A (151) slab of TaRhB (Cmcm) was studied in ML-r2SCAN+rVV10, where its surface energy equals 3.11 J m-2.

Within ML-r2SCAN meta-GGA, a (203) slab of SrY2Se4 (Pnma) is found to have a surface energy of 0.66 J m-2.

Within ML-r2SCAN meta-GGA, a (21-30) slab of SmIr2Cu3 (P6/mmm) is found to have a surface energy of 1.84 J m-2.

A (011) slab of SrGe5 (Imma) was studied in ML-r2SCAN meta-GGA, where its surface energy equals 0.55 J m-2.

Within ML-r2SCAN meta-GGA, a (11-20) slab of Pd2SnSb (P-6m2) is found to have a surface energy of 0.96 J m-2.

Within ML-r2SCAN+rVV10, a (10-10) slab of Zn3TeSe2 (P31) is found to have a surface energy of 0.46 J m-2.

Within ML-r2SCAN+rVV10, the (101) surface of KBaGa2Te4 (I4mm) is found to have a surface energy of 0.36 J m-2.

Within ML-r2SCAN meta-GGA, the (012) surface of WTcSiSb (Pmm2) is found to have a surface energy of 1.56 J m-2.